Surrogate-model predictions for possibly hypothetical materials:

| formula | symmetry | method | elastic shear modulus [GPa] |
|---|---|---|---|
| MgAu4 | I4/m | ML-DFT-r2SCAN | 29.5 |